According to ML-r2SCAN+rVV10, Ag2AuTaS4 (silver gold tantalum sulfide) (space group Pmn21) (remark: without LO-TO splitting) has a highest optical phonon frequency at Γ of 437 cm-1.

According to ML-r2SCAN meta-GGA, K2Ga4O7 (potassium gallium oxide) (space group R-3m) (remark: without LO-TO splitting) has a highest optical phonon frequency at Γ of 801 cm-1.